At the ML-r2SCAN level, the (0001) surface of Ba3ZnTa2O9 [P-3m1] (from the bulk band edges) shows an ionisation energy of 4.61 eV.
According to ML-HSE06, a (100) slab of SnZnO3 [No. 11] (from the bulk band edges) has an ionisation energy of 7.74 eV.
At the ML-r²SCAN+rVV10 level, the (102) surface of Cu2ZnSiTe4 [I-42m] (from the bulk band edges) shows an ionisation energy of 4.88 eV.
According to ML-r2SCAN, a (10-2) slab of Na2Pd(ClO3)4 [No. 14] (from the bulk band edges) has an ionisation energy of 6.86 eV.
At the ML-HSE06 level, a (2-1-13) slab of Li8SnO6 [No. 148] (from the bulk band edges) shows an ionisation energy of 5.97 eV.
At the ML-r2SCAN level, a (001) slab of SrLu2O4 [No. 62] (from the bulk band edges) shows an ionisation energy of 5.47 eV.
According to ML-HSE06, a (010) slab of Ba2RuCl8 [No. 12] (from the bulk band edges) has an ionisation energy of 7.21 eV.
At the ML-HSE06 level, the (110) surface of S2C [Fm-3m] (from the bulk band edges) shows an ionisation energy of 6.47 eV.